Estimates, from a fitted model

# ML-estimated volume per atom [Å³]; ML-estimated formation enthalpy per atom [eV/at.]; ML-estimated highest phonon frequency [THz]; ML-estimated melting point [K]
Pd₅Y₂C₄: 13.9 -0.30 30.9 1600
In₂La₆C₃Br₃: 26 -1.1 14.5 1500
BiH6C3SBr9 (P21/c): 22 -0.29 65.4 390
CuEu₂Te₂Se₂O₁₄: 14.1 -1.7 26.0 1100
TlV4BiO12: 14.7 -2.1 29.5 1100
FeO₆Sr₂Tb: 13.2 -2.8 21.7 2000
Sc₂KGe₃ (#164): 23 -0.64 8.68 1400
Sr2CoNa2(SO)2: 18.6 -2.0 18.0 1400
BiH₆Au₃C₆N₆O₃: 14.0 -0.04 94.0 530
AgGa₂Na₃ (#227): 23 -0.13 6.84 690
NbLi₂P₂O₈: 12.3 -2.7 35.3 1200
GaF0.15H9.85SeN10: 10.3 0.02 94.9 420
Mn₂BaH₁₄N₂: 9.7 -0.24 78.0 630
MoSe₁.₆₉Te₀.₃₁: 21 -0.69 10.6 1500
VIO: 21 -1.7 17.8 1500
Sr₄Si₃I₂: 31 -1.0 10.7 1400
GdErGeO5: 13.6 -3.2 24.8 2000
Li₂CsH₃S₃O₁₂: 13.3 -1.7 63.8 660
TaPb₀.₂Sr₀.₈Se₂: 24 -1.3 7.17 1800
GaNaRb₂I₆: 42 -1.2 6.00 630
W₂Er₂Se₂O₁₃: 13.4 -2.3 29.6 1300
GaLu₃S₆ (#36): 22 -1.9 11.1 1700
Pr₂O₂TiP₂: 17.9 -2.6 16.4 1900
FeSrHO₃: 11.6 -2.1 52.1 1300